Estimates, from a fitted model

ML-estimated incompressibility [GPa]
Tb$_{2}$Zr$_{2}$O$_{7}$: 170
Hf$_{3}$Rh$_{2}$In$_{3}$: 130
TmTi$_{2}$O: 120
Tl4As5: 33
Pr$_{2}$Hf (Fd$\bar{3}$m, cubic): 44
Zr$_{2}$N: 160
Ru2P3: 200
Ga$_{2}$O: 64
FeSbSe: 100
CeSn$_{7}$Rh$_{3}$: 100
VSc: 90
Li$_{2}$CoS$_{3}$: 45
ErScO3: 180
Nb$_{3}$GeO: 210
Al$_{4}$SiGe$_{4}$: 73
NiCoPd: 180